Machine-learning estimates, not calculations

Mg hopping between interstitial positions in Si (neutral) was studied in ML-predicted HSE06, where its migration barrier equals 1.24 eV.

As hopping between interstitial positions in ZnO (+5 charge state) was studied in ML-r2SCAN, where its migration barrier equals 1.93 eV.